Approximate values from a learned model for known or invented materials (not simulated directly)

Within ML-DFT (r2SCAN), MgNiAuIn (space group P4mm) is found to have a volume-normalised absorption cross-section of a small spherical particle in water over 400–700 nm of 15.5 μm²/μm³.
HfNbRu2 (space group P4/mmm) was studied in ML-DFT (r2SCAN), where its current spin polarisation P equals 10 %.
Rb4CaF6 (space group R-3c) was studied in ML-DFT (r2SCAN), where its bandgap (r2SCAN, SOC not included) equals 6.69 eV.
Y2In3Ge2 (space group Cmmm) was studied in ML-DFT (r2SCAN), where its root-mean-square Fermi velocity equals 7.36 ×10⁵ m/s.